Zr3Al3Zn3PdRh2(100) surface (F-43m) | ML-RPBE | RPBE adsorption energy of CH3: 0.37 eV
Ta4GaB (P4/mcc), (110) surface | ML-r2SCAN | HCOO adsorption energy (r2SCAN): -3.56 eV
Co2NiGeO6(010) surface (P2_1/c) | ML-r2SCAN | CH3 adsorption energy (r2SCAN): -0.17 eV
In2Sn3Si2(110) surface (I4/mmm) | ML-RPBE | adsorption energy of atomic oxygen at the GGA-RPBE level: -0.35 eV
YCu8Ag3(11-23) surface (R3m) | an ML model of the study of adsorption in HSE06+D4 (starting from r²SCAN's structures) | adsorption energy of oxygen from HSE06 with the D4 dispersion correction: -0.83 eV
RhOs(0001) surface (P-6m2) | an ML model of the study of adsorption in HSE06+D4 (starting from r²SCAN+rVV10's structures) | adsorption energy of oxygen from HSE06 with the D4 dispersion correction: -0.13 eV
ordered Si0.5Ge0.5NiRh4(101) surface (P4/nmm) | ML-r2SCAN | meta-GGA (r2SCAN) adsorption energy for *Cl: -1.44 eV
FeAlB(131) surface (Cmcm) | ML-r2SCAN | CO adsorption energy (r2SCAN): -1.65 eV
BaRu2B2(001) surface (I4/mmm) | ML-BEEF-vdW, on RPBE's structures | ΔE_ads of H* (DFT, BEEF-vdW): -0.24 eV
La4MgPd (F-43m), (110) surface | an ML model of the study of adsorption in HSE06 (starting from r²SCAN's structures) | hybrid-DFT (HSE06) adsorption energy for *S: -3.76 eV
Au5Se5S3(001) surface (P2_1) | ML-r2SCAN | meta-GGA (r2SCAN) adsorption energy for *N: 1.95 eV
ScHfCN(11-20) surface (R3m) | ML-RPBE | adsorption energy of atomic nitrogen at the GGA-RPBE level: -0.80 eV
ordered Hf0.8Zr0.2In(310) surface (I4/m) | ML-BEEF-vdW, on RPBE's structures | ΔE_ads of O* (DFT, BEEF-vdW): -2.55 eV
Sr4Al2TeRuO12(001) surface (P2_1) | ML-RPBE | adsorption energy of atomic hydrogen at the GGA-RPBE level: -0.87 eV
Lu2MgZr2(201) surface (P4/mbm) | ML-RPBE | RPBE adsorption energy of CH3: -0.05 eV
PtAs(0001) surface (P6/mmm) | an ML model of the study of adsorption in HSE06+D4 (starting from r²SCAN's structures) | CO adsorption energy (HSE06+D4): -0.77 eV
C6H7ClO4S(010) surface (P2_12_12_1) | ML-r2SCAN | meta-GGA (r2SCAN) adsorption energy for *N: 2.05 eV
NiGe2(110) surface (Cmce) | an ML model of the study of adsorption in HSE06 (starting from r²SCAN+rVV10's structures) | hybrid-DFT (HSE06) adsorption energy for *S: -0.53 eV
MnRhGe2(110) surface (Pmc2_1) | ML-RPBE | adsorption energy of atomic oxygen at the GGA-RPBE level: 0.16 eV
SmPdPr(0001) surface (P-62m) | an ML model of the study of adsorption in HSE06 (starting from r²SCAN's structures) | hybrid-DFT (HSE06) adsorption energy for *S: -3.72 eV
Ir2Al3(10-11) surface (P-3m1) | an ML model of the study of adsorption in HSE06+D4 (starting from r²SCAN's structures) | CO adsorption energy (HSE06+D4): -2.03 eV
Cu3P11 (Cm), (20-1) surface | ML-r2SCAN | meta-GGA (r2SCAN) adsorption energy for *H: -0.26 eV
BaMg2Ge3 (Cmcm), (110) surface | ML-r2SCAN | H2O adsorption energy (r2SCAN): -0.76 eV
LiThIrRh(0001) surface (P-6m2) | ML-RPBE | adsorption energy of atomic nitrogen at the GGA-RPBE level: -0.40 eV